The numbers that follow are not calculations or measurements: all are machine-learned estimates of what the specified method would give. Some random noise has been added.

Result for a substitutional Bi atom sitting between the PtGe film and the Si(001) surface (remark: an idealized interface), ML-estimated r2SCAN meta-GGA level, segregation energy (final minus initial energy as the dopant leaves the semiconductor interior for the best interface site): about -0.9 eV.
Estimated segregation energy per atom (most stable interface position minus a position inside the semiconductor) for Sb occupying one Ge site at the boundary between Ge(001) and a film of YSi (CrB type) (remark: an idealized interface) (ML-estimated r2SCAN meta-GGA): about -1.37 eV.
Going by ML-estimated r2SCAN meta-GGA, the dopant segregation energy for Ru at an interstitial site at the interface of Si(001) with an overlayer of Pt₃In (remark: an idealized interface) should be about -1.8 eV.
We report the ML-estimated r2SCAN meta-GGA best-site segregation energy for an interstitial Cr atom placed at the Hf₅Si₃ (Mn5Si3 type)-on-SiGe(110) interface (remark: an idealized interface) as about -1.9 eV.
We report the ML-estimated r2SCAN meta-GGA interface segregation energy (referenced to the dopant inside the semiconductor, negative if the best interface site attracts it) for Se substituting for Si at the buried interface of Al-covered Si(111) (remark: an idealized interface) as -1.14 eV.
For an interstitial Na atom at the junction of CuTe (relaxed from COD 1526237) and Si(001) (remark: an idealized interface), we find the ML-estimated r2SCAN meta-GGA segregation energy (best interface site versus semiconductor bulk, negative values favour pile-up) to be -3.3 eV.
In ML-estimated r2SCAN meta-GGA, the segregation energy (negative when the best interface site is more stable than a site inside the semiconductor) associated with an extra B atom between lattice sites at the interface of SiGe(001) with an overlayer of VRh₃ (remark: an idealized interface) is -3.18 eV.
Based on ML-estimated r2SCAN meta-GGA, the segregation energy per dopant atom for the Cr₃Ge/SiGe(001) interface with the F interstitial (remark: an idealized interface) is estimated at -2.0 eV.
Going by ML-estimated r2SCAN meta-GGA, the segregation energy per atom (most stable interface position minus a position inside the semiconductor) for the S_i defect at the ZrSi₂/Si(110) interface (remark: an idealized interface) should be about -2.2 eV.
If ML-estimated r2SCAN meta-GGA is used for the Zr interstitial at the boundary between SiGe(110) and a film of TiAl (remark: an idealized interface), the resulting bulk-to-interface transfer energy (dopant energy at the best interface site minus that in the semiconductor) is -3.3 eV.
Note on one Cl atom in an interstitial position at the plane of contact between PdTe and Si(111) (remark: an idealized interface): segregation energy (energy change on moving the dopant from inside the semiconductor to its most stable interface site) with ML-estimated r2SCAN meta-GGA is -2.77 eV.
In this work, the solute segregation energy (energy with the dopant at its preferred interface site less that with it in the semiconductor) for the P_Si substitutional defect at the interface between Al and SiGe(110) (remark: an idealized interface) at the ML-estimated r2SCAN meta-GGA level is about -0.95 eV.
For one Bi atom in place of a host Si atom at the junction of HfGe and Si(110) (remark: an idealized interface), the interfacial segregation energy (energy at the preferred interface site, taking the semiconductor interior as zero) expected from ML-estimated r2SCAN meta-GGA is -1.2 eV.
With ML-estimated r2SCAN meta-GGA, the bulk-to-interface transfer energy (dopant energy at the best interface site minus that in the semiconductor) for an extra Li atom between lattice sites at the plane of contact between Mo₈P₅ (relaxed from COD 1527600) and Si(111) (remark: an idealized interface) is -0.9 eV.
ML-estimated r2SCAN meta-GGA segregation energy per atom (most stable interface position minus a position inside the semiconductor) for Ca on SiGe(001) with the Cl_i defect at the interface (remark: an idealized interface): -6.8 eV.
The solute segregation energy (energy with the dopant at its preferred interface site less that with it in the semiconductor) for an interstitial Al atom sitting between the W₅Si₃ film and the Si(111) surface (remark: an idealized interface), according to ML-estimated r2SCAN meta-GGA, is -1.90 eV.
